# Properties predicted by machine learning for possibly hypothetical materials

According to ML-DFT-r2SCAN, tetragonal AsCo2GePt2 [P4mm] has a density of states at the Fermi level with spin-orbit coupling of 0.456 per eV per atom.

At the ML-r2SCAN+rVV10 level, Fm-3m titanium nitride (100) with a P42/mnm iridium oxide (100) overlayer shows a work function difference (IrO2 minus TiN) of 3.29 eV.